Surrogate-model predictions

Crystal	Symmetry	Case	Theory	Remark	Result
tetragonal HfSiO4	#141	Ga_Si–H_i	ML-HSE06	-	association energy (energy cost of separating the pair) for Ga_Si′ + H_i′ → (Ga_Si-H_i)′′ -0.13 eV
2H-MoS2	-	Li_Mo–V_Mo	ML-HSE06	shallow levels aren't counted	double acceptor level (2-/-) above E_v 0.66 eV
hexagonal GaN	-	V_N–Cu_i	ML-estimated HSE06	shallow levels aren't counted	double donor level (+/2+) above E_v 2.26 eV
ZnTe	F-43m	Hf on Zn's site next to N on Te's site	ML-HSE06	-	association energy (energy cost of separating the pair) for neutral pair from neutral constituents 2.19 eV
low quartz (SiO2)	-	Ga_O–Zn_Si	estimated HSE06	-	association energy (energy cost of separating the pair) for Ga_O′ + Zn_Si′′ → (Ga_O-Zn_Si)′′′ -1.42 eV
zinc-blende SiGe	-	S_Si–Sn_Ge, chemically ordered alloy	ML-predicted HSE06	-	association energy (energy cost of separating the pair) for S_Si^• + Sn_Ge^× → (S_Si-Sn_Ge)^• 0.27 eV
monoclinic HfO2	P21/c	Al on Hf's site next to interstitial Cu	ML-predicted HSE06	-	association energy (energy cost of separating the pair) for Al_Hf′ + Cu_i^•• → (Al_Hf-Cu_i)^• 1.53 eV
α-Al2O3	-	O_Al–Mn_i	estimated HSE06	-	association energy (energy cost of separating the pair) for E_F = E_v + E_g/2 4.07 eV
β-Ga2O3	C2/m	C on O's site next to Mn on Ga's site	ML-HSE06	shallow levels aren't counted	transition level (5+/6+) above E_v 0.32 eV
diamond-cubic Ge	-	In_Ge–Te_Ge	ML-predicted HSE06	-	association energy (energy cost of separating the pair) for In_Ge′ + Te_Ge^•• → (In_Ge-Te_Ge)^• 0.89 eV
monoclinic ZrO2	#14	Te_O–W_Zr	estimated HSE06	-	association energy (energy cost of separating the pair) for Te_O′′ + W_Zr′ → (Te_O-W_Zr)′′′ 1.21 eV
wurtzite AlN	P63mc	Mn on Al's site next to Ta on Al's site	ML-predicted HSE06	-	association energy (energy cost of separating the pair) for Mn_Al′ + Ta_Al^• → (Mn_Al-Ta_Al)^× 1 eV
zinc-blende CdTe	#216	manganese diffusing interstitially, q=+1	estimated HSE06	-	migration barrier 0.46 eV
zircon-type ZrSiO4	#141	oxygen-vacancy-assisted migration of oxygen-site chlorine, q=+3	ML-estimated r²SCAN	-	migration barrier 2.66 eV
monoclinic ZrHfO4	#7	Ca_Hf–La_Zr, chemically ordered alloy	ML-estimated HSE06	-	association energy (energy cost of separating the pair) for Ca_Hf^× + La_Zr′ → (Ca_Hf-La_Zr)′ 0.48 eV
diamond cubic Si	Fd-3m	interstitial Fe next to interstitial N	estimated HSE06	-	association energy (energy cost of separating the pair) for Fe_i^• + N_i^× → (Fe_i-N_i)^• 1.27 eV